Learned estimates of DFT results for real and hypothetical materials (not first-principles results)

strontium silver silicide (Sr3Ag4Si2) (space group C2/m, #12) was studied in ML-r2SCAN, where its compression modulus equals 49 GPa.